Estimates, from a fitted model

# ML-estimated highest phonon frequency [cm-1]; ML-estimated heat conductivity [W/(m K)]; ML-estimated volume per atom V₀ [Å³/atom]; ML-estimated elastic modulus E [GPa]; ML-estimated bulk modulus [gigapascals]
Al₀.₉₄N₀.₀₆: 440, 63, 16.41, 102, 80
Li₂Mg(WO₄)₂: 905, 2.46, 10.77, 133, 100
CaY₂MgO₅: 678, 2.63, 12.71, 196, 130
TlHg₃Sb₂Cl₃: 223, 0.56, 28.7, 26.4, 27
CoSn₂H₁₂S₆F₆: 2387, 1.09, 14.19, 20.8, 17
BI (Fm-3m): 837, 5.3, 27.3, 33.7, 19
YbSnS₃ (P6₃/mmc, #194): 331, 1.11, 23.0, 55, 45
Li2FeMn3N8: 1105, 6.0, 11.08, 102, 80
CaH₂OF₂: 2555, 2.81, 10.45, 57, 45
PtCrO₂ (R3̄m, #166): 713, 119, 11.10, 227, 220
Rb₂MgBr₄: 243, 0.81, 34.4, 20.9, 17
Al₂FeS₄: 510, 2.80, 19.05, 78, 59
FeIn₀.₉₆Sc₀.₀₄F₆: 627, 3.67, 13.99, 57, 18
MnRuS₄: 460, 6.4, 16.72, 162, 110
PrCo₁.₈As₀.₅Te₁.₅: 266, 4.17, 20.2, 96, 71
CsZnPbF₅: 479, 0.76, 17.31, 46.7, 34